Read every value below as a machine-learned estimate of what the stated method would give, not as a calculation or measurement. Some random noise has been added.

For the neutral-interstitial binding energy for a complex of one vacancy and two Be on adjoining lattice sites in diamond-cubic germanium with the Pt interstitial attached, the ML-predicted hybrid DFT (HSE06) value is 3.8 eV.
This section concerns the boron-vacancy pair (B_i–V_O) in ordered Hf0.5Zr0.5O2 (Pc, #7, chemically ordered alloy), whose complex binding energy for neutral pair from neutral constituents (positive = bound) in ML-predicted hybrid DFT (HSE06) is 1.2 eV.
The ML-predicted hybrid DFT (HSE06) prediction for the pairing energy (positive means attraction) for neutral defects of As on P's site next to Au on Ga's site in zinc-blende GaP (F-43m) is 0.4 eV.
For a chromium substitutional adjacent to a zirconium substitutional in diamond-cubic Ge, we find the ML-predicted hybrid DFT (HSE06) pairing energy for neutral pair from neutral constituents (positive if bound) to be about 1.5 eV.
Note on a single Pt adatom immediately neighbouring Ba occupying one Mo site in MoS₂ monolayer: binding energy (neutral pair relative to its separate neutral parts, positive if bound) with ML-predicted hybrid DFT (HSE06) is 2.7 eV.
For a system consisting of a single B atom replacing Si sitting between the amorphous Ti₀.₆Zn₀.₄O₁.₆ film and the SiGe(001) surface (remark: an idealized interface; a learned potential made the glass), the ML-predicted DFT (r2SCAN) segregation energy (negative when the best interface site is more stable than a site inside the semiconductor) is -0.02 eV.
Note that the ML-predicted r2SCAN+rVV10 relaxed separation work for the Mo(110)/Mo-terminated Mo₂B(001) interface after the addition of N at a coverage of 0.56 ML (remark: this method has passed no lab check, and failed one on pairs that react) is 4.3 J/m^2.
Evaluating the Eb for neutral defects (energy cost of separating the pair) for the phosphorus–palladium complex (P_O–Pdᵢ) in cuprite copper(I) oxide with ML-predicted hybrid DFT (HSE06) gives 2.1 eV.
In ML-predicted hybrid DFT (HSE06), the trapping energy (energy released when the neutral cluster binds one more neutral interstitial) associated with one Fe atom in an interstitial position attached to the vacancy-dopant cluster BiV in diamond cubic Si (Fd-3m) is about 2.6 eV.
For the E$_{bind}$ for neutral defects (positive = bound) for B$_\text{Si}$-B$_\text{i}$ in zinc-blende Si$_{0.5}$Ge$_{0.5}$ (alloy in an ordered configuration), the ML-predicted hybrid DFT (HSE06) value is 2.4 eV.
ML-predicted DFT (r2SCAN) predicts the work of separation (relaxed, with the impurity staying on whichever surface gives the lower energy) for the Ba(110)/Ta₂Si(112) interface with 5.0 P atoms per square nanometre (remark: not checked against measurements) to be 1.74 J/m^2.
With ML-predicted DFT (r2SCAN), the segregation energy (energy change on moving the dopant from inside the semiconductor to its most stable interface site) for Ti₂AlC (MAX phase) on SiGe(001) with an extra N atom between lattice sites at the interface (remark: an idealized interface) is -3.3 eV.
The ML-predicted DFT (r2SCAN) data give the relaxed separation energy per unit area for TaB(101) coated with Al(111), with O at an areal density of 11.9 nm^-2 at the boundary (remark: not checked against measurements) as 0.6 J/m^2.
The entry for the W(110)/HfC(001) boundary decorated with 14.0 atoms of F per square nanometre (remark: not checked against measurements) records the ML-predicted DFT (r2SCAN) film-substrate work of separation (including relaxation, with the impurity remaining on the surface where it is more stable) as about 0.98 J/m^2.
Method: ML-predicted hybrid DFT (HSE06); property: E$_{bind}$ (isolated defects minus complex) for neutral defects; structure: a Sb-for-F substitution adjacent to a Sc-for-Ca substitution (Sb$_\text{F}$–Sc$_\text{Ca}$) in CaF$_{2}$ (Fm-3m); value: about 4.3 eV.
Evaluating the interface segregation energy (lowest-energy interface site minus semiconductor bulk site) for a substitutional Zn atom at the interface that Ge(111) forms with CoSi (remark: an idealized interface) with ML-predicted DFT (r2SCAN) gives -1.2 eV.
